Rough figures, taken from calculations and perturbed at random

approximate HSE predicts that the C–C complex (C_Al–C_O) in corundum (aluminium oxide) (remark: C_Al–C_O(+5) may not be converged; the host may rearrange around C_Al–C_O(+4); the host may rearrange around C_Al–C_O(+5); a level of C_Al–C_O may be missing) has a transition level below conduction band (+5/+4) of 7.18 eV. approximate HSE predicts that Cd on Ga's site next to a vacancy of Ga in wurtzite GaN in P63mc (remark: Cd_Ga–v_Ga(+2) can rearrange into a lower defect; the host may rearrange around Cd_Ga–v_Ga(+2); Cd_Ga–v_Ga(+1) can rearrange into a lower defect; the host may rearrange around Cd_Ga–v_Ga(+1); Cd_Ga–v_Ga can rearrange into a lower defect) has a transition level below conduction band (+2/+1) of 2.73 eV. approximate HSE predicts that the Al–H complex (Al_Ge–Hᵢ) in quartz-type germanium oxide has a transition level below conduction band (+1/0) of 5.07 eV. approximate HSE gives the Al–C complex (Al_Si–Cᵢ) in 4H-carborundum in P6₃mc a transition level below conduction band (+3/+1) of 3.14 eV. approximate HSE gives Te on Si's site next to interstitial O in diamond cubic Si in Fd-3m a transition level below conduction band (+2/+1) of 0.46 eV. approximate HSE predicts that the Mo–Sn complex (Mo_In–Sn_In) in bixbyite indium sesquioxide in Ia3̄ has a transition level below conduction band (+4/+3) of 1.46 eV. approximate HSE gives the N–Ti complex (N_O–Ti_Hf) in zircon-type hafnium orthosilicate a transition level below conduction band (+1/0) of 5.08 eV.